Surrogate-model predictions

compound; functional; remark; result
VN(100)/WSe2(0001) junction; ML-r²SCAN+rVV10; this method failed a lab check: work of separation; work of separation (WoS) 0.62 J m⁻²
Fm-3m Ni(100) on R-3c InF3(10-14); ML-r²SCAN+rVV10; this method failed a lab check: work of separation; work of separation (WoS) 1.68 J m⁻²
hexagonal C(0001)/NiB(111) junction; ML-r²SCAN+rVV10; -; work of separation (WoS) 0.4 J m⁻²
P63/mmc Tc(0001) on Pbcn W2C(101); ML-r²SCAN+rVV10; -; work of separation (WoS) 5.03 J m⁻²
NiB(110)/LaOCl(001) junction; ML-r²SCAN+rVV10; this method failed a lab check: work of separation; work of separation (WoS) 0.62 J m⁻²
RhSi(100)/SrS(100) junction; ML-r²SCAN+rVV10; this method failed a lab check: work of separation; work of separation (WoS) 0.79 J m⁻²
NdGa2(0001)/CuAl2(110) junction; ML-r²SCAN+rVV10; -; work of separation (WoS) 2.56 J m⁻²
P63/mmc Ru(0001) on I41/a SrZnF4(101); ML-r²SCAN+rVV10; this method failed a lab check: work of separation; work of separation (WoS) 0.99 J m⁻²
C2/m Ni3Sn4(001) on Fdd2 Ba3P4(110); ML-r²SCAN+rVV10; this method failed a lab check: work of separation; work of separation (WoS) 1.07 J m⁻²
Cr2AlC(0001)/RbSmS2(10-14) junction; ML-r²SCAN+rVV10; this method failed a lab check: work of separation; work of separation (WoS) 1.89 J m⁻²
CuZn(110) on ZrO2(210) (polar orthorhombic hafnia structure); ML-r²SCAN+rVV10; this method failed a lab check: a work of adhesion's change between two substrates; interfacial cleavage energy 0.99 J m⁻²
Pt(111)/SnNb2O6(100) junction; ML-r²SCAN+rVV10; this method failed a lab check: work of separation; work of separation (WoS) 1.48 J m⁻²
Pnnm CrB4(100) on C2/m CuAl(001); ML-r²SCAN+rVV10; -; work of separation (WoS) 3.94 J m⁻²
TmMg(100)/ZnSb(001) junction; ML-r²SCAN+rVV10; this method failed a lab check: work of separation; work of separation (WoS) 2.25 J m⁻²
P42/mnm MoO2(100) on R-3m Bi3Se4(0001); ML-r²SCAN+rVV10; -; work of separation (WoS) 0.26 J m⁻²
Au(110)/NbTe4(110) junction; ML-r²SCAN+rVV10; -; work of separation (WoS) 0.96 J m⁻²
Mo3Si(110)/BaZnF4(010) junction; ML-r²SCAN+rVV10; this method failed a lab check: work of separation; work of separation (WoS) 0.79 J m⁻²
Pd(110)/AuZn(111) junction; ML-r²SCAN+rVV10; -; work of separation (WoS) 3.94 J m⁻²
ScB2(0001)/Na2PtO2(011) junction; ML-r²SCAN+rVV10; this method failed a lab check: work of separation; work of separation (WoS) 1.08 J m⁻²
Pd16S7(110)/SrCuAs(10-10) junction; ML-r²SCAN+rVV10; this method failed a lab check: work of separation; work of separation (WoS) 1.82 J m⁻²
Pt(100)/ThRh3(111) junction; ML-r²SCAN+rVV10; -; work of separation (WoS) 4.21 J m⁻²
Ti5Te4(100)/Co2Si(100) junction; ML-r²SCAN+rVV10; -; work of separation (WoS) 2.74 J m⁻²
MoN(10-10)/AgAlS2(101) junction; ML-r²SCAN+rVV10; this method failed a lab check: work of separation; work of separation (WoS) 1.48 J m⁻²
P-6m2 TaN(10-10) on P63/mmc Er(10-10); ML-r²SCAN+rVV10; -; work of separation (WoS) 3.55 J m⁻²